Estimated by a model fitted to DFT

## P4/mmm CuAu(001) on R-3m GeSb2Te4(0001)
ML-predicted r²SCAN+rVV10 results
remark: this method failed a lab check: work of separation
ideal work of separation (W$_{sep}$): 1.39 J/m^2

## Hf$_{3}$Si$_{2}$(100) on top of Gd$_{3}$NbO$_{7}$(111)
ML-predicted r²SCAN+rVV10 results
remark: this method failed a lab check: work of separation
ideal work of separation (W$_{sep}$): 2.5 J/m^2